# Estimates from a network trained on simulations for materials that may not exist (not calculations)

[ML-HSE06 on a learned potential's paths] Sc₂Te₃ (space group #166), migration of the Te vacancy, ion charge: -2, path: the easiest: diffusion barrier = 1.45 eV
[ML-r2SCAN+U on a learned potential's paths] NiF₂ (space group #62), migration of the F vacancy, ion charge: -2, path: the easiest: diffusion barrier = 0.58 eV
[ML-HSE06 on a learned potential's paths] ZrSr₂O₄ (space group #139), migration of the Sr vacancy, ion charge: 2, path: the easiest: diffusion barrier = 1.21 eV
[ML-r2SCAN on a learned potential's paths] zircon-type VHoO₄, interstitial Ho diffusion, ion charge: 3, path: the easiest: diffusion barrier = 0.99 eV
[ML-HSE06 on a learned potential's paths] LiCs₂PO₄ (space group #36), migration of the Li vacancy, ion charge: 3, path: the easiest: diffusion barrier = 0.72 eV
[ML-HSE06 on a learned potential's paths] Mo₂Tl₃Al₃O₁₂ (space group #161), interstitial O diffusion, ion charge: -2, path: the easiest: diffusion barrier = 0.96 eV
[ML-r2SCAN+rVV10 on a learned potential's paths] ZnLa₂BaS₅ (space group #140), interstitial La diffusion, ion charge: 1, path: the easiest: diffusion barrier = 1.15 eV
[ML-HSE06 on a learned potential's paths] BiSbTe3 (space group P2/m), Te migration by the interstitial mechanism, path: the easiest: diffusion barrier = 0.30 eV
[ML-r2SCAN on a learned potential's paths] Pb₂La₂O₇ (space group #227), migration of the La vacancy, ion charge: 3, path: the easiest: diffusion barrier = 2.55 eV
[ML-r2SCAN on a learned potential's paths] SrAl2O4 (space group Fd-3m), O migration by the vacancy mechanism, charge: -2, path: the easiest: diffusion barrier = 0.42 eV
[ML-HSE06 on a learned potential's paths] WVCuO₆ (space group #146), migration of the O vacancy, ion charge: -2, path: the easiest: diffusion barrier = 0.62 eV
[ML-HSE06 on a learned potential's paths] PbZrO3 (space group Pbam), Pb migration by the vacancy mechanism, charge: 2, path: the easiest: diffusion barrier = 2.83 eV